Surrogate-model predictions

cubic silicon carbide in F-43m, #216, vacancy-assisted diffusion of substitutional I on Si sites, 3C, singly negative by ML-predicted DFT-r2SCAN -> migration barrier 4.69 eV